Estimated by a model fitted to DFT

1. P42/mnm RuO2(100) on P6/mmm VB2(10-12): ML-predicted r2SCAN+rVV10 work of separation 3.7 J/m²
2. P63/mmc Re(0001) on I4/mcm Cr5B3(112): ML-predicted r2SCAN+rVV10 work of separation 5.61 J/m²
3. ScSb(100)/KCl(100) interface: ML-predicted r2SCAN+rVV10 (remark: this method failed a lab check: work of separation) work of separation 0.23 J/m²
4. Ta2Se3(10-1)/PrH2(111) interface: ML-predicted r2SCAN+rVV10 work of separation 1.18 J/m²
5. Pnma Nb2C(100) on P4/mmm K2PdCl4(111): ML-predicted r2SCAN+rVV10 (remark: this method failed a lab check: work of separation) work of separation 2.52 J/m²
6. Ni5Ge3(100)/cubic C(110) interface: ML-predicted r2SCAN+rVV10 (remark: this method failed a lab check: work of separation) work of separation 3.79 J/m²
7. GaGeTe(0001)/MgO(100) interface: ML-predicted r2SCAN+rVV10 work of separation 0.29 J/m²
8. P63/mmc Zr(0001) on I-4 ZnGa2Te4(100): ML-predicted r2SCAN+rVV10 (remark: this method failed a lab check: work of separation) work of separation 1.85 J/m²
9. I41/amd Sn(100) on Fdd2 Au2O3(100): ML-predicted r2SCAN+rVV10 (remark: this method failed a lab check: work of separation) work of separation 3.4 J/m²
10. W5Si3(101)/KBrO3(11-20) interface: ML-predicted r2SCAN+rVV10 (remark: this method failed a lab check: work of separation) work of separation 3.53 J/m²
11. P63/mmc PdTe(0001) on I41/amd CaCrO4(101): ML-predicted r2SCAN+rVV10 (remark: this method failed a lab check: work of separation) work of separation 0.57 J/m²
12. Al(111)/Ba2SnO4(001) interface: ML-predicted r2SCAN+rVV10 (remark: this method failed a lab check: work of separation) work of separation 1.11 J/m²
13. ScPt3(111)/monoclinic MoO2(10-1) interface: ML-predicted r2SCAN+rVV10 work of separation 2.26 J/m²
14. Pt(111)/YZn(111) interface: ML-predicted r2SCAN+rVV10 work of separation 4.33 J/m²
15. B-type pentoxide-structured Ta2O5(100) with a CuPd(110) overlayer: ML-predicted r2SCAN+rVV10 (remark: this method failed a lab check: a work of adhesion's change between two substrates) work of separation 1.08 J/m²
16. SrPd2(100)/LaMg2(100) interface: ML-predicted r2SCAN+rVV10 work of separation 2.48 J/m²
17. Mo3Si(100)/SiC2N4(100) interface: ML-predicted r2SCAN+rVV10 (remark: this method failed a lab check: work of separation) work of separation 1.99 J/m²
18. Cr2AlC(0001)/Mo3Ga(110) interface: ML-predicted r2SCAN+rVV10 work of separation 5.1 J/m²
19. TiO2(110) (rutile type) with a Pt3Sn(111) overlayer: ML-predicted r2SCAN+rVV10 (remark: this method failed a lab check: a work of adhesion's change between two substrates) work of separation 0.88 J/m²
20. TaN(11-20) [P-6m2]/Cu2CdSiSe4(010) interface: ML-predicted r2SCAN+rVV10 (remark: this method failed a lab check: work of separation) work of separation 1.62 J/m²
21. TiAl(101)/Ba2TiSi2O8(100) interface: ML-predicted r2SCAN+rVV10 (remark: this method failed a lab check: work of separation) work of separation 1.26 J/m²
22. Sr3As4(110)/PtP2(100) interface: ML-predicted r2SCAN+rVV10 work of separation 1.28 J/m²
23. PrHg(110)/ZnGeAs2(110) interface: ML-predicted r2SCAN+rVV10 (remark: this method failed a lab check: work of separation) work of separation 1.83 J/m²
24. R-3m Bi(0001) on F-43m SiC(110): ML-predicted r2SCAN+rVV10 (remark: this method failed a lab check: work of separation) work of separation 1.08 J/m²